BaMnInCl5 (C2/c, no. 15)
functional: ML-r²SCAN+U+rVV10
maximum local spin magnetic moment μ_spin within a sphere: 4.3 μ_B